1. Zr3Ga on amorphous HfO2: ML-r2SCAN (remark: a learned potential made the glass) unrelaxed interfacial separation energy per unit area 3.24 J m⁻²
2. Pd₃Sc in contact with a-HfO₂: ML-r2SCAN (remark: a learned potential made the glass) unrelaxed interfacial separation energy per unit area 2.44 J m⁻²
3. WIr in contact with a-SiO₂: ML-r2SCAN (remark: a learned potential made the glass) unrelaxed interfacial separation energy per unit area 1.20 J m⁻²
4. InZr in contact with a-SiO₂: ML-r2SCAN (remark: a learned potential made the glass) unrelaxed interfacial separation energy per unit area 0.45 J m⁻²
5. GaPt in contact with a-ZrO₂, with 7 interfacial O atoms per nm²: ML-r2SCAN (remark: a learned potential made the glass) unrelaxed interfacial separation energy per unit area 3.23 J m⁻²
6. crystalline Hf3Nb on amorphous Al2O3: ML-r2SCAN (remark: a learned potential made the glass) unrelaxed interfacial separation energy per unit area 4.08 J m⁻²
7. Sb₃Ru in contact with a-Al₂O₃, with 2 interfacial O atoms per nm²: ML-r2SCAN (remark: a learned potential made the glass) unrelaxed interfacial separation energy per unit area 0.94 J m⁻²
8. AuLa in contact with a-Al₂O₃, with 7 interfacial O atoms per nm²: ML-r2SCAN (remark: a learned potential made the glass) unrelaxed interfacial separation energy per unit area 3.00 J m⁻²
9. crystalline Re₃Rh in contact with a-HfO₂: ML-r2SCAN (remark: a learned potential made the glass) unrelaxed interfacial separation energy per unit area 1.96 J m⁻²
10. IrV in contact with a-HfSiO₄, with 4.5 interfacial O atoms per nm²: ML-r2SCAN (remark: a learned potential made the glass) unrelaxed interfacial separation energy per unit area 1.87 J m⁻²
11. crystalline Ru₃Mg in contact with a-Al₂O₃, with 2 interfacial O atoms per nm²: ML-r2SCAN (remark: a learned potential made the glass) unrelaxed interfacial separation energy per unit area 2.41 J m⁻²
12. largely disordered AlY in contact with a-HfSiO₄: ML-r2SCAN (remark: a learned potential made the glass) unrelaxed interfacial separation energy per unit area 2.75 J m⁻²
13. crystalline Nb₃ZrSc₄ in contact with a-ZrO₂: ML-r2SCAN (remark: a learned potential made the glass) unrelaxed interfacial separation energy per unit area 4.67 J m⁻²
14. AlPb in contact with a-SiO₂: ML-r2SCAN (remark: a learned potential made the glass) unrelaxed interfacial separation energy per unit area 0.13 J m⁻²
15. AuCa in contact with a-HfO₂: ML-r2SCAN (remark: a learned potential made the glass) unrelaxed interfacial separation energy per unit area 2.30 J m⁻²
16. Rh₃Ir in contact with a-ZrO₂, with 7 interfacial O atoms per nm²: ML-r2SCAN (remark: a learned potential made the glass) unrelaxed interfacial separation energy per unit area 1.93 J m⁻²
17. crystalline Ba₃ZrN₄ in contact with a-HfO₂: ML-r2SCAN (remark: a learned potential made the glass) unrelaxed interfacial separation energy per unit area 2.45 J m⁻²
18. crystalline Mo3Nb on amorphous HfO2: ML-r2SCAN (remark: a learned potential made the glass) unrelaxed interfacial separation energy per unit area 2.62 J m⁻²
19. MgAl on amorphous HfO2: ML-r2SCAN (remark: a learned potential made the glass) unrelaxed interfacial separation energy per unit area 2.03 J m⁻²
20. Rh₃Al in contact with a-Al₂O₃, with 7 interfacial O atoms per nm²: ML-r2SCAN (remark: a learned potential made the glass) unrelaxed interfacial separation energy per unit area 2.77 J m⁻²
21. largely disordered PbZn in contact with a-Al₂O₃: ML-r2SCAN (remark: a learned potential made the glass) unrelaxed interfacial separation energy per unit area 0.47 J m⁻²
22. crystalline Zr₃AlN₄ in contact with a-Al₂O₃: ML-r2SCAN (remark: a learned potential made the glass) unrelaxed interfacial separation energy per unit area 1.90 J m⁻²
23. TaMo in contact with a-Al₂O₃: ML-r2SCAN (remark: a learned potential made the glass) unrelaxed interfacial separation energy per unit area 2.64 J m⁻²
24. AuCo in contact with a-ZrO₂, with 4.5 interfacial O atoms per nm²: ML-r2SCAN (remark: a learned potential made the glass) unrelaxed interfacial separation energy per unit area 2.36 J m⁻²
25. YMo on amorphous Al2O3: ML-r2SCAN (remark: a learned potential made the glass) unrelaxed interfacial separation energy per unit area 3.19 J m⁻²
26. largely disordered Pb₃Ti in contact with a-HfO₂, with 4.5 interfacial O atoms per nm²: ML-r2SCAN (remark: a learned potential made the glass) unrelaxed interfacial separation energy per unit area 2.84 J m⁻²
27. crystalline V₃WN₄ in contact with a-Al₂O₃: ML-r2SCAN (remark: a learned potential made the glass) unrelaxed interfacial separation energy per unit area 1.36 J m⁻²
28. AlCa in contact with a-SiO₂: ML-r2SCAN (remark: a learned potential made the glass) unrelaxed interfacial separation energy per unit area 2.19 J m⁻²
29. La₃Ru in contact with a-Al₂O₃: ML-r2SCAN (remark: a learned potential made the glass) unrelaxed interfacial separation energy per unit area 2.77 J m⁻²
30. AuCr on amorphous ZrO2 with 2 O/nm² between them: ML-r2SCAN (remark: a learned potential made the glass) unrelaxed interfacial separation energy per unit area 2.30 J m⁻²
31. TaW on amorphous Al2O3: ML-r2SCAN (remark: a learned potential made the glass) unrelaxed interfacial separation energy per unit area 2.92 J m⁻²
32. Ni₃Fe in contact with a-HfO₂, with 2 interfacial O atoms per nm²: ML-r2SCAN (remark: a learned potential made the glass) unrelaxed interfacial separation energy per unit area 2.36 J m⁻²